Properties predicted by machine learning for real and hypothetical materials (not first-principles results):

Crystal  Space group  Theory  Shear modulus [GPa]
La3ZnGa2  Cmcm  ML-r2SCAN+rVV10  23.8